Machine-learning estimates, not calculations

{"formula": "Pnma BiCuS2(001) on Pm-3m KMgF3(100)", "xc": "ML-predicted r²SCAN+rVV10", "W_sep [J/m2]": 0.28}
{"formula": "Al (111) on top of Ni2Si (001)", "xc": "ML-predicted r²SCAN+rVV10", "W_sep [J/m2]": 3.25}
{"formula": "Pm-3m YB6(111) on Pm-3m PrB6(111)", "xc": "ML-predicted r²SCAN+rVV10", "W_sep [J/m2]": 2.22}
{"formula": "Ru2Si (001) on top of MnIr (112)", "xc": "ML-predicted r²SCAN+rVV10", "W_sep [J/m2]": 5.27}
{"formula": "P63/mmc Dy(10-10) on F-43m BN(100)", "xc": "ML-predicted r²SCAN+rVV10", "remark": "this method failed a lab check: work of separation", "W_sep [J/m2]": 4.06}
{"formula": "Sc5Si3 (10-10) on top of MoP (10-10)", "xc": "ML-predicted r²SCAN+rVV10", "W_sep [J/m2]": 3.36}
{"formula": "Sc5Si3 (0001) on top of Ag (111)", "xc": "ML-predicted r²SCAN+rVV10", "W_sep [J/m2]": 2.25}
{"formula": "TiN (100) on top of LiTl (100)", "xc": "ML-predicted r²SCAN+rVV10", "W_sep [J/m2]": 1.26}
{"formula": "ThIr5 (10-10) on top of Ti6O (0001)", "xc": "ML-predicted r²SCAN+rVV10", "W_sep [J/m2]": 5.97}
{"formula": "HfO2 (001) (Pbca) on top of CdAs2O6 (10-10)", "xc": "ML-predicted r²SCAN+rVV10", "W_sep [J/m2]": 2.82}
{"formula": "P-4m2 AlInP2(001) [zincblende (100)] on Fm-3m Rb2S(110)", "xc": "ML-predicted r²SCAN+rVV10", "W_sep [J/m2]": 0.77}
{"formula": "RuAl (111) on top of cubic La (111)", "xc": "ML-predicted r²SCAN+rVV10", "W_sep [J/m2]": 4.36}
{"formula": "I4/mmm Bi2O2Te(112) on P4/nmm SnO(001)", "xc": "ML-predicted r²SCAN+rVV10", "W_sep [J/m2]": 0.34}
{"formula": "VN (100) on top of BiOBr (001)", "xc": "ML-predicted r²SCAN+rVV10", "remark": "this method failed a lab check: work of separation", "W_sep [J/m2]": 0.53}
{"formula": "Fm-3m Pt(110) on Fm-3m NaCl(100)", "xc": "ML-predicted r²SCAN+rVV10", "remark": "this method failed a lab check: work of separation", "W_sep [J/m2]": 0.88}
{"formula": "P4/mmm FeNi(100) on Imma BaAg2(011)", "xc": "ML-predicted r²SCAN+rVV10", "W_sep [J/m2]": 2.12}
{"formula": "TiRu (100) on top of Ag2F (01-11)", "xc": "ML-predicted r²SCAN+rVV10", "W_sep [J/m2]": 3.43}
{"formula": "Cu3VSe4 (100) on top of Cu3TaSe4 (100)", "xc": "ML-predicted r²SCAN+rVV10", "W_sep [J/m2]": 1.19}
{"formula": "Cmcm VB(111) on R-3m RbDyO2(10-11)", "xc": "ML-predicted r²SCAN+rVV10", "remark": "this method failed a lab check: work of separation", "W_sep [J/m2]": 0.68}
{"formula": "Cr3C (011) on top of Os (10-10)", "xc": "ML-predicted r²SCAN+rVV10", "W_sep [J/m2]": 6.33}
{"formula": "Pm (0001) on top of Ho (0001)", "xc": "ML-predicted r²SCAN+rVV10", "W_sep [J/m2]": 2.28}
{"formula": "Pmc21 AlGaN2(100) [wurtzite (11-20)] on Pbcm TlF(100)", "xc": "ML-predicted r²SCAN+rVV10", "W_sep [J/m2]": 0.58}
{"formula": "Ag2F (10-10) on top of Ta3B2 (111)", "xc": "ML-predicted r²SCAN+rVV10", "W_sep [J/m2]": 3.49}
{"formula": "Pb (111) on top of rock salt-structured NbN (001)", "xc": "ML-predicted r²SCAN+rVV10", "remark": "this method has passed no lab check, and failed one on pairs that react", "W_sep [J/m2]": 1.04}
{"formula": "Pb(001) on BN(110) (zinc blende structure)", "xc": "ML-predicted r²SCAN+rVV10", "remark": "this method failed its lab check", "W_sep [J/m2]": 0.59}
{"formula": "Pd2B (010) on top of cubic La2O3 (110)", "xc": "ML-predicted r²SCAN+rVV10", "remark": "this method failed a lab check: work of separation", "W_sep [J/m2]": 1.25}
{"formula": "Co2Si (001) on top of Al (111)", "xc": "ML-predicted r²SCAN+rVV10", "W_sep [J/m2]": 3.67}
{"formula": "Ag (110) on top of CuGaS2 (101)", "xc": "ML-predicted r²SCAN+rVV10", "remark": "this method failed a lab check: work of separation", "W_sep [J/m2]": 1.13}
{"formula": "La(111) on Ga-ended Ti2GaC(0001) (211 MAX structure)", "xc": "ML-predicted r²SCAN+rVV10", "remark": "this method has passed no lab check, and failed one on pairs that react", "W_sep [J/m2]": 2.72}
{"formula": "LuMg (100) on top of CaGeN2 (110)", "xc": "ML-predicted r²SCAN+rVV10", "remark": "this method failed a lab check: work of separation", "W_sep [J/m2]": 3.3}
{"formula": "PdS2 (001) on top of InGaP2 (112) [zincblende (110)]", "xc": "ML-predicted r²SCAN+rVV10", "W_sep [J/m2]": 0.29}
{"formula": "I41md TaAs(001) on P6222 TaGe2(10-10)", "xc": "ML-predicted r²SCAN+rVV10", "W_sep [J/m2]": 4.3}